# Neural-network predictions for materials that may not exist (not simulated directly)

Calculations on FeO$_3$Sc(121) (No. 62) (from the bulk band edges) with ML-HSE06 yield an ionisation energy of 7.56 eV.

With ML-r²SCAN+rVV10, we obtain for the (001) surface of In4Ga6Sn5Te3Se2 (P2/m) (from the bulk band edges) an ionisation energy of 4.45 eV.

With ML-r2SCAN, we obtain for the (010) surface of NaCrO2(GaO3) (Pbcm) (from the bulk band edges) an ionisation energy of 7.36 eV.

With ML-r2SCAN, we obtain for BrCdO$_2$Sb(130) (No. 63) (from the bulk band edges) an ionisation energy of 6.11 eV.

With ML-r2SCAN, we obtain for HLaN$_2$Si(110) (No. 29) (from the bulk band edges) an ionisation energy of 4.46 eV.

Calculations on Bi$_2$CdO$_4$(10$\bar{1}$1) (No. 166) (from the bulk band edges) with ML-r²SCAN+rVV10 yield an ionisation energy of 5.28 eV.

Calculations on the (0001) surface of Ba3Bi2O2S4 (R-3m) (from the bulk band edges) with ML-r²SCAN+rVV10 yield an ionisation energy of 5.09 eV.

Calculations on LiRaSb(10$\bar{1}$0) (No. 194) (from the bulk band edges) with ML-r²SCAN+rVV10 yield an ionisation energy of 3.08 eV.